Surrogate-model predictions

zincblende boron nitride (space group F-43m, No. 216), La hopping between interstitial positions, triply positive | estimated r²SCAN | migration barrier 2.92 eV
fcc nickel (space group Fm-3m, No. 225), vacancy-mediated Y diffusion on the Ni sublattice | ML-predicted r²SCAN | migration barrier 1.56 eV
alpha-quartz SiO2 (space group P3221), vacancy of Si next to interstitial Cr | estimated HSE06 (remark: shallow levels aren't counted) | (-/2-) level relative to the valence band maximum 5.01 eV
Cu (space group Fm-3m), C migration by the vacancy mechanism, fcc, on Cu's site, paired with a vacancy of Cu | estimated r²SCAN | migration barrier 0.97 eV
wurtzite aluminium nitride, Sc-Y pair (Sc_Al–Y_Al) | ML-estimated HSE06 | E_b for n-type limit, E_F = E_c (energy released on pairing) 0.06 eV
fluorite-type nickel disilicide (space group Fm-3m, No. 225), vacancy-mediated N diffusion on the Ni sublattice | estimated r²SCAN | migration barrier 2.86 eV
cubic indium sesquioxide, Li-Li pair (Li_In–Li_In) | ML-estimated HSE06 | E_b for n-type limit, E_F = E_c (energy released on pairing) -1.4 eV
monoclinic zirconium oxide (space group P21/c, No. 14), Si-Sr pair (Si_O–Sr_Zr) | estimated HSE06 | E_b for (Si_O-Sr_Zr)^2- from Si_O^0 + Sr_Zr^2- (energy released on pairing) 0.61 eV
elemental silicon-I, Bi-Fe pair (Bi_Si–Fe_i) | estimated HSE06 | E_b for (Bi_Si-Fe_i)^0 from Bi_Si^0 + Fe_i^0 (energy released on pairing) 0.09 eV
diamond-cubic germanium, Si-Ti pair (Si_Ge–Ti_Ge) | ML-estimated HSE06 | E_b for neutral defects (energy released on pairing) -0.01 eV
molybdenite (molybdenum(IV) sulfide) (space group P63/mmc, No. 194), Nb-Sr pair (Nb_Mo–Sr_Mo) | estimated HSE06 | E_b for (Nb_Mo-Sr_Mo)^- from Nb_Mo^- + Sr_Mo^0 (energy released on pairing) 0.23 eV
cubic gallium(III) arsenide, Cl-Cl pair (Cl_As–Cl_As) | ML-HSE06 (remark: shallow levels aren't counted) | (2+/0) level relative to the valence band maximum 1.03 eV
diamond (carbon), O-Te pair (O_C–Te_C) | ML-estimated HSE06 | E_b for neutral defects (energy released on pairing) 5.64 eV
α-gallium(III) nitride, Cu-Li pair (Cu_Ga–Li_Ga) | surrogate HSE06 | E_b for (Cu_Ga-Li_Ga)^0 from Cu_Ga^0 + Li_Ga^0 (energy released on pairing) 0.93 eV
4H-SiC (space group P63mc), Cl on C's site next to Na on Si's site | ML-HSE06 (remark: shallow levels aren't counted) | (+/0) level relative to the valence band maximum 1.57 eV
hafnon (hafnium orthosilicate), Mn-Mn pair (Mn_Si–Mn_i) | surrogate HSE06 | E_b for (Mn_Si-Mn_i)^+ from Mn_Si^- + Mn_i^2+ (energy released on pairing) 2.4 eV
zincblende indium(III) phosphide (space group F-43m, No. 216), Ga-O pair (Ga_P–O_i) | ML-predicted HSE06 | E_b for E_F = E_v + E_g/2 (energy released on pairing) 0.44 eV
Y2O3 (space group Ia-3), I migration by the vacancy mechanism, bixbyite, on O's site, paired with a vacancy of O, charge +1 | surrogate r²SCAN | migration barrier 2.88 eV
zincblende aluminium arsenide, Cl-C pair (Cl_As–C_i) | ML-predicted HSE06 | E_b for neutral defects (energy released on pairing) 2.59 eV
wurtzite beryllia (space group P63mc, No. 186), C-Ti pair (C_Be–Ti_Be) | ML-estimated HSE06 (remark: shallow levels aren't counted) | (2-/3-) level relative to the valence band maximum 8.5 eV
B4 zinc(II) oxide, F-Co pair (F_O–Co_i) | ML-estimated HSE06 (remark: shallow levels aren't counted) | (3+/2+) level relative to the valence band maximum 0.73 eV
monoclinic gallia, Mg-Co pair (Mg_Ga–Co_i) | surrogate HSE06 (remark: shallow levels aren't counted) | (+/0) level relative to the valence band maximum 3.02 eV
A-lanthanum(III) oxide, Fe-K pair (Fe_La–K_i) | estimated HSE06 | E_b for (Fe_La-K_i)^- from Fe_La^2- + K_i^+ (energy released on pairing) 0.83 eV
sapphire (aluminium oxide), B-vacancy pair (B_Al–v_O) | ML-estimated HSE06 | E_b for neutral defects (energy released on pairing) 0.44 eV
β-trisilicon tetranitride (space group P63/m, No. 176), Sc-Se pair (Sc_Si–Se_N) | ML-predicted HSE06 | E_b for n-type limit, E_F = E_c (energy released on pairing) -0.28 eV
monoclinic HfO2 (space group P21/c), Lu on Hf's site next to P on O's site | ML-predicted HSE06 (remark: shallow levels aren't counted) | (2+/+) level relative to the valence band maximum 2.64 eV
cubic gallium(III) phosphide, Na-Na pair (Na_Ga–Na_Ga) | surrogate HSE06 (remark: shallow levels aren't counted) | (3-/4-) level relative to the valence band maximum 1.59 eV
rutile titania (space group P42/mnm, No. 136), I-Te pair (I_O–Te_O) | estimated HSE06 | E_b for (I_O-Te_O)^+ from I_O^+ + Te_O^0 (energy released on pairing) 0.08 eV
calcium difluoride (space group Fm-3m, No. 225), Cr-Cu pair (Cr_i–Cu_i) | surrogate HSE06 (remark: shallow levels aren't counted) | (3+/2+) level relative to the valence band maximum 3.75 eV
rhombohedral yttrium oxide fluoride (space group R-3m, No. 166), Mn hopping between interstitial positions, net charge 0 | ML-predicted HSE06 | migration barrier 1.74 eV
HfZrO4 (space group Pc), C on O's site next to Zn on Hf's site, an ordered alloy | ML-estimated HSE06 | E_b for (C_O-Zn_Hf)^2+ from C_O^4+ + Zn_Hf^2- (energy released on pairing) 3.5 eV
zincblende cadmium(II) telluride (space group F-43m, No. 216), C-I pair (C_Te–I_Te) | ML-predicted HSE06 | E_b for n-type limit, E_F = E_c (energy released on pairing) 0.65 eV